{"compound": "Au2Mg2Cu2AgZn", "space_group": "P-4m2", "method": "ML-r²SCAN", "maximum ρλ over the transport axes [×10⁻¹⁶ Ω m²]": 10.0}